These calculated values have been blurred a little, so none is exact.

The charge-state transition level (0/-2) referenced to the VBM obtained with approximate r2SCAN for a pair made of a Sr dopant on a Hf site and a Si dopant on a Hf site (Sr_Hf–Si_Hf) in ordered Hf0.5Zr0.5O2 (No. 7, an ordered alloy) (remark: the host may rearrange around Si_Hf–Sr_Hf(0)) is about 0.64 eV.
The predicted charge-state transition level (+4/+3) referenced to the VBM for C on O's site next to interstitial Cu in alpha-Al2O3 (R-3c) (remark: C_O–Cu_i(+4) may not be converged; the host may rearrange around C_O–Cu_i(+3); a level of C_O–Cu_i may be missing), using approximate HSE06, is about 2.2 eV.
In approximate HSE06, the energy of the highest-lying transition state in which the impurity atom moves associated with the Cl–vacancy pair moving on the O sublattice in garnet YAG (q=+3) is about 2.03 eV.
With exchange and correlation described by approximate HSE06, the metastable charge-state transition level (0/-1) under the CBM for a pair made of a La dopant on a Zr site and a Ga dopant on a Hf site (La_Zr–Ga_Hf) in ordered Hf0.5Zr0.5O2 (No. 7, an ordered alloy) (remark: the host may rearrange around Ga_Hf–La_Zr(0)) is about 3.6 eV.
The table lists the approximate r2SCAN lowest energy found at a separation of 4.9 Å relative to the nearest-neighbor pair (charge state -1) for a pair made of a N dopant on a P site and a Mg dopant on an In site (N_P–Mg_In) in cubic indium phosphide (No. 216) as about 0.32 eV.
For a pair made of H in an interstitial position and a Ga dopant on a Si site (H_i–Ga_Si) in zincblende Si0.5Ge0.5 (No. 216, an ordered alloy), the association energy (EF at midgap, positive means attraction) expected from approximate HSE06 is about 0.32 eV.
As for P in place of As at the interface of Al0.25Ga0.75As on GaAs(001) (1.56×10¹⁴ per cm²), the interfacial segregation energy relative to bulk GaAs with approximate r2SCAN comes out at -0.09 eV.
